| Formula | Symmetry | Functional | Remark | Result |
|---|---|---|---|---|
| Sr2NI(10-14) deposited on GaAs(111)B | - | ML-r²SCAN+rVV10 | this method failed a lab check | work of separation 1.05 J/m² |
| a-SiO2-Al2O3-Ta2O5 (20.1 mol% Al2O3 and 14.1 mol% Ta2O5, balance SiO2) | - | ML-DFT (r2SCAN) | a learned potential made the glass | formation energy -2.96 eV/atom |
| monoclinic TaMg3O5 | #8 | ML-DFT (r2SCAN) | - | predicted band gap 0.84 eV |
| F-43m ZnSe(100) on Fd-3m C(100) | - | ML-r²SCAN+rVV10 with HSE06 band edges | - | valence offset (film less substrate) 0.09 eV |